Task: estimate the ML-hybrid DFT (HSE06) result for C8H20Br4N2Pb (P21/c).
Answer: predicted E_gap 3.21 eV